Surrogate-model predictions

formula & symmetry & system & functional & remark & result \\
\hline
wurtzite ZnO & - & nearest-neighbour configuration of interstitial H and P on the Zn sublattice & ML-HSE06 & shallow levels aren't counted & transition level for +4/+2 relative to the VBM 1.18 eV \\
rock-salt MgO & - & interstitial Co immediately neighbouring the F_O substitutional defect & ML-predicted HSE06 & - & stabilization energy of the pair in F_O(+1) + Co_i(+3) → F_O–Co_i(+4) -1.36 eV \\
tetragonal SrTiO3 & - & P on O's site next to a vacancy of Sr & ML-estimated HSE06 & - & pair binding energy for a Fermi level at the host's own trapped hole's level 1.59 eV \\
theta-Al2O3 & - & Se_O substitution beside Ca at an Al site & ML-estimated HSE06 & - & binding energy (positive if they attract) (Fermi level at mid-gap) 0.08 eV \\
alpha-quartz SiO2 & P3221 & Y at a site normally held by Si as a nearest neighbour of a single Si vacancy & estimated HSE06 & - & binding energy, neutral complex from neutral partners 3.55 eV \\
monoclinic Ga2O3 & - & substitutional S on the O sublattice next to an O_i interstitial & ML-HSE06 & - & complex binding energy, S_O(+2) + O_i(0) → S_O–O_i(+2) 2.15 eV \\
hexagonal La2O3 & - & single Cu interstitial paired with P substituting for O at nearest-neighbour distance & ML-estimated HSE06 & shallow levels aren't counted & transition level above valence band (+8/+6) 1.35 eV \\
SiC & P63mc & Sc(Si) diffusing via V(Si) carrying total charge 0, 4H & ML-estimated r2SCAN & - & kinetic barrier to long-range diffusion 5.29 eV \\
monoclinic ZrO2 & - & one Sb atom in place of a host Zr atom adjacent to Y on the Zr sublattice & ML-HSE06 & - & binding energy (positive if they attract) (Sb_Zr(-1) + Y_Zr(-1) → Sb_Zr–Y_Zr(-2)) -0.09 eV \\
cubic Sc2O3 & - & Be_i-Ni_i pair & ML-predicted HSE06 & shallow levels aren't counted & transition level below conduction band (+2/0) 1.15 eV \\
germanium & - & complex of phosphorus replacing a germanium atom and a chromium atom at an interstitial site & ML-estimated HSE06 & shallow levels aren't counted & location of ε(+2/+1) above the valence band edge 0.26 eV \\
zinc-blende ZnS & - & Ge_Zn-Si_Zn complex & estimated HSE06 & - & equilibrium binding energy at the valence band's top -1.66 eV \\